{"formula": "trigonal Sr2CaO3", "sg": "P-3m1, trigonal", "case": "lanthanum incorporated on the calcium sublattice (La_Ca)", "xc": "ML-HSE06", "remark": "further charges may be stable", "E(+/0) - E_VBM [eV]": 4.91}
{"formula": "monoclinic BaSn(SbO4)2", "sg": "C2/m, monoclinic", "case": "niobium incorporated on the tin sublattice (Nb_Sn)", "xc": "ML-HSE06", "remark": "further charges may be stable", "E(+/0) - E_VBM [eV]": 3.32}
{"formula": "tetragonal BePt4S5", "sg": "P-4m2, tetragonal", "case": "sulfur-on-platinum antisite defect (S_Pt)", "xc": "ML-HSE06", "remark": "further charges may be stable", "E(+/0) - E_VBM [eV]": 0.59}
{"formula": "monoclinic SrMgCdP2", "sg": "C2/m, monoclinic", "case": "phosphorus-on-magnesium antisite defect (P_Mg)", "xc": "ML-r2SCAN+rVV10 with HSE06 band edges", "remark": "further charges may be stable", "E(+/0) - E_VBM [eV]": 0.97}
{"formula": "monoclinic BaW2TeO9", "sg": "P21, monoclinic", "case": "thulium incorporated on the barium sublattice (Tm_Ba)", "xc": "ML-HSE06", "remark": "further charges may be stable; 4f levels left out", "E(+/0) - E_VBM [eV]": 3.70}
{"formula": "tetragonal CdZn4Se5", "sg": "I-4m2, tetragonal", "case": "neodymium incorporated on the cadmium sublattice (Nd_Cd)", "xc": "ML-HSE06", "remark": "further charges may be stable; 4f levels left out", "E(+/0) - E_VBM [eV]": 2.11}
{"formula": "BaMgO2", "sg": "Cmcm", "case": "Br on O's site", "xc": "ML-r2SCAN with HSE06 band edges", "remark": "further charges may be stable", "E(+/0) - E_VBM [eV]": 4.65}
{"formula": "tetragonal Al2Se3", "sg": "I41md, tetragonal", "case": "aluminum interstitial (Al_i)", "xc": "ML-DD-RSH-CAM", "remark": "further charges may be stable", "E(+/0) - E_VBM [eV]": 3.15}